Machine-learning estimates, not calculations

compound	space group	system	method	result
β-Ga2O3	C2/m	Fe on Ga's site next to interstitial Fe	ML-estimated HSE	association energy (positive if bound) for Fe_{Ga}^{0} + Fe_{i}^{+2} → (Fe_{Ga}–Fe_{i})^{+2} 0.14 eV
α-aluminum oxide	R-3c, no. 167	As replacing O neighboring Ca replacing Al (As_{O}–Ca_{Al})	ML-predicted HSE	association energy (positive if bound) for neutral defects 2.68 eV
4H-SiC	P63mc	interstitial H next to interstitial Li	ML-estimated HSE	association energy (positive if bound) for neutral defects 3.14 eV
aluminum nitride (AlN)	-	P replacing N neighboring interstitial Li (P_{N}–Li_{i})	ML-estimated HSE	association energy (positive if bound) for EF at the CBM 0.61 eV
bixbyite In2O3	Ia-3	Cl on O's site next to Si on In's site	surrogate HSE	association energy (positive if bound) for Cl_{O}^{+1} + Si_{In}^{+1} → (Cl_{O}–Si_{In})^{+2} -0.07 eV
wurtzite ZnO	P63mc	Al on Zn's site next to interstitial Mn	ML-HSE	association energy (positive if bound) for EF at midgap -0.9 eV
α-quartz SiO2	P3221	Ba on Si's site next to interstitial O	ML-HSE	association energy (positive if bound) for EF at the VBM 2.02 eV
HZO (HfZrO4)	Pc, no. 7	Te replacing O neighboring antisite Zr on the O sublattice (Te_{O}–Zr_{O}), an ordered alloy	ML-estimated HSE	association energy (positive if bound) for Te_{O}^{0} + Zr_{O}^{+2} → (Te_{O}–Zr_{O})^{+2} 1.4 eV
aluminum arsenide (AlAs)	-	Cu replacing Al neighboring P replacing Al (Cu_{Al}–P_{Al})	ML-HSE	association energy (positive if bound) for Cu_{Al}^{-2} + P_{Al}^{+2} → (Cu_{Al}–P_{Al})^{0} 1.45 eV
diamond cubic Si	Fd-3m	O on Si's site next to interstitial Cu	ML-estimated HSE	association energy (positive if bound) for O_{Si}^{0} + Cu_{i}^{+1} → (O_{Si}–Cu_{i})^{+1} 1.06 eV
tetragonal STO	I4/mcm, no. 140	In replacing Sr neighboring Sc replacing Ti (In_{Sr}–Sc_{Ti})	ML-estimated HSE	association energy (positive if bound) for EF at the CBM -0.05 eV
BN	F-43m	Mg on B's site next to P on N's site	ML-HSE	association energy (positive if bound) for Mg_{B}^{+1} + P_{N}^{+2} → (Mg_{B}–P_{N})^{+3} 3.37 eV
IGZO (InGaZnO4)	P2/m, no. 10	Al replacing In neighboring antisite Ga on the Zn sublattice (Al_{In}–Ga_{Zn}), an ordered alloy	ML-HSE	association energy (positive if bound) for neutral defects 0.04 eV
gallium arsenide (GaAs)	-	antisite As on the Ga sublattice neighboring a Ga monovacancy (As_{Ga}–V_{Ga})	ML-HSE	association energy (positive if bound) for As_{Ga}^{+1} + V_{Ga}^{-3} → (As_{Ga}–V_{Ga})^{-2} 0.97 eV
monoclinic hafnia	P2_1/c, no. 14	interstitial F neighboring interstitial Li (F_{i}–Li_{i})	surrogate HSE	association energy (positive if bound) for F_{i}^{0} + Li_{i}^{+1} → (F_{i}–Li_{i})^{+1} 0.45 eV
alpha-quartz germania	-	P replacing Ge neighboring interstitial vanadium	ML-predicted HSE	association energy (positive if bound) for P_{Ge}^{+1} + vanadium_{i}^{-1} → (P_{Ge}–vanadium_{i})^{0} 1.79 eV
zircon (ZrSiO4)	-	interstitial Cl neighboring interstitial H (Cl_{i}–H_{i})	ML-predicted HSE	association energy (positive if bound) for neutral defects 3.05 eV
zinc selenide (ZnSe)	-	Cd replacing Zn neighboring Mg replacing Zn (Cd_{Zn}–Mg_{Zn})	ML-estimated HSE	association energy (positive if bound) for Cd_{Zn}^{0} + Mg_{Zn}^{0} → (Cd_{Zn}–Mg_{Zn})^{0} 0.07 eV
rutile tin dioxide	-	Y replacing Sn neighboring Zn replacing Sn (Y_{Sn}–Zn_{Sn})	ML-estimated HSE	association energy (positive if bound) for Y_{Sn}^{0} + Zn_{Sn}^{0} → (Y_{Sn}–Zn_{Sn})^{0} 1.28 eV
cuprite (copper(I) oxide)	-	F replacing O neighboring Na replacing Cu (F_{O}–Na_{Cu})	estimated HSE	association energy (positive if bound) for EF at the VBM 0.4 eV
diamond-cubic Ge	Fd-3m	Al on Ge's site next to interstitial K	ML-estimated HSE	association energy (positive if bound) for Al_{Ge}^{-1} + K_{i}^{+1} → (Al_{Ge}–K_{i})^{0} 0.41 eV
indium phosphide (InP)	-	C replacing In neighboring Si replacing In (C_{In}–Si_{In})	ML-HSE	association energy (positive if bound) for EF at midgap -0.07 eV
beta-silicon nitride	-	B replacing Si neighboring Li replacing Si (B_{Si}–Li_{Si})	ML-HSE	association energy (positive if bound) for B_{Si}^{0} + Li_{Si}^{0} → (B_{Si}–Li_{Si})^{0} 1.09 eV
disilicon dinitride oxide (Si2N2O)	Cmc2_1, no. 36	F replacing O neighboring Sn replacing Si (F_{O}–Sn_{Si})	ML-predicted HSE	association energy (positive if bound) for F_{O}^{-1} + Sn_{Si}^{-2} → (F_{O}–Sn_{Si})^{-3} 0.16 eV
2H-molybdenum disulphide	P6_3/mmc, no. 194	Lu replacing Mo neighboring W replacing Mo (Lu_{Mo}–W_{Mo})	ML-HSE	association energy (positive if bound) for neutral defects -0.07 eV
gallium nitride (GaN)	-	N monovacancy neighboring a native Ga interstitial (V_{N}–Ga_{i})	ML-predicted HSE	association energy (positive if bound) for V_{N}^{-1} + Ga_{i}^{+1} → (V_{N}–Ga_{i})^{0} 3.38 eV
cubic zinc sulphide	-	Cl replacing S neighboring Sc replacing Zn (Cl_{S}–Sc_{Zn})	ML-estimated HSE	association energy (positive if bound) for Cl_{S}^{+1} + Sc_{Zn}^{-1} → (Cl_{S}–Sc_{Zn})^{0} 0.95 eV
magnesium oxide (MgO)	-	Al replacing Mg neighboring interstitial Cl (Al_{Mg}–Cl_{i})	ML-HSE	association energy (positive if bound) for Al_{Mg}^{+1} + Cl_{i}^{0} → (Al_{Mg}–Cl_{i})^{+1} 0.26 eV
cubic Y2O3	Ia-3	Ge on Y's site next to Te on O's site	surrogate HSE	association energy (positive if bound) for Ge_{Y}^{+1} + Te_{O}^{+2} → (Ge_{Y}–Te_{O})^{+3} 1.16 eV
hexagonal lanthana	P-3m1, no. 164	Y replacing La neighboring interstitial Co (Y_{La}–Co_{i})	ML-predicted HSE	association energy (positive if bound) for Y_{La}^{0} + Co_{i}^{0} → (Y_{La}–Co_{i})^{0} 0.22 eV
zinc-blende CdTe	F-43m	O on Te's site next to Zr on Cd's site	estimated HSE	association energy (positive if bound) for O_{Te}^{0} + Zr_{Cd}^{+2} → (O_{Te}–Zr_{Cd})^{+2} 0.18 eV
cubic scandia	-	Sb replacing Sc neighboring Zr replacing Sc (Sb_{Sc}–Zr_{Sc})	ML-HSE	association energy (positive if bound) for neutral defects 0.43 eV